Estimated by a model fitted to DFT

ML-predicted r2SCAN+rVV10 gives BaAg5 (11-21)/Ti (10-10) a work of separation of 2.4 J/m².
ML-predicted r2SCAN+rVV10 predicts that Pm-3m NiAl(110) on Pm-3m TiTc(110) has a work of separation of 4 J/m².
ML-predicted r2SCAN+rVV10 predicts that FeNi3 (100)/TiB2 (0001) has a work of separation of 5.9 J/m².
ML-predicted r2SCAN+rVV10 predicts that Pd2B (010)/TiRe (100) has a work of separation of 4.5 J/m².
ML-predicted r2SCAN+rVV10 predicts that MoN (11-20)/AgAlS2 (103) (remark: this method failed a lab check: work of separation) has a work of separation of 1.9 J/m².
ML-predicted r2SCAN+rVV10 predicts that P-3m1 PtSe2(0001) on Cmcm TaB(010) has a work of separation of 2.5 J/m².
ML-predicted r2SCAN+rVV10 gives TiAl3 (112)/V2C (110) a work of separation of 3.7 J/m².
ML-predicted r2SCAN+rVV10 predicts that Bi2Te2Se (0001)/cubic LaAlO3 (110) has a work of separation of 0.4 J/m².
ML-predicted r2SCAN+rVV10 gives LaCu2 (10-10)/SrPd2 (110) a work of separation of 2.8 J/m².
ML-predicted r2SCAN+rVV10 gives Ba3SnO (100)/DyH2 (111) a work of separation of 0.9 J/m².
ML-predicted r2SCAN+rVV10 gives TaB (010)/BaAg5 (11-21) a work of separation of 2.7 J/m².
ML-predicted r2SCAN+rVV10 predicts that Ag (110)/Bi2Se3O10 (100) (remark: this method failed a lab check: work of separation) has a work of separation of 0.7 J/m².
ML-predicted r2SCAN+rVV10 predicts that Fm-3m Cs2SnCl6(111) on F-43m ZnS(111)B has a work of separation of 0.5 J/m².
ML-predicted r2SCAN+rVV10 gives Pnma Nd2S3(101) on P63/m PrBr3(10-10) a work of separation of 0.3 J/m².
ML-predicted r2SCAN+rVV10 predicts that In (101)/SiTe2 (0001) has a work of separation of 0.7 J/m².
ML-predicted r2SCAN+rVV10 predicts that the La (111)/Ta-ended TaN (0001) (tungsten carbide type) interface (remark: this method has passed no lab check, and failed one on pairs that react) has a work of separation of 3.1 J/m².
ML-predicted r2SCAN+rVV10 gives SrAgP (10-10)/CaMg2As2 (10-11) a work of separation of 0.9 J/m².
ML-predicted r2SCAN+rVV10 gives YCo5 (10-10)/Ti5Si3 (10-10) a work of separation of 4.9 J/m².
ML-predicted r2SCAN+rVV10 gives Pm-3m FeCo(110) on P-1 Nb2Se9(001) (remark: this method failed a lab check: work of separation) a work of separation of 2 J/m².
ML-predicted r2SCAN+rVV10 predicts that the Os (0001)/shcherbinaite-type V2O5 (001) interface (remark: this method failed a lab check: a work of adhesion's change between two substrates) has a work of separation of 1.1 J/m².
ML-predicted r2SCAN+rVV10 gives K2Pt (111)/ScAuSn (110) a work of separation of 1.3 J/m².
ML-predicted r2SCAN+rVV10 gives P4/mmm SrNb4O6(001) on I4/mmm In(101) a work of separation of 0.9 J/m².
ML-predicted r2SCAN+rVV10 gives NbP (101)/Fe3Si (110) a work of separation of 3.5 J/m².
ML-predicted r2SCAN+rVV10 gives K2PdCl6 (111)/NiCl2 (0001) a work of separation of 0.2 J/m².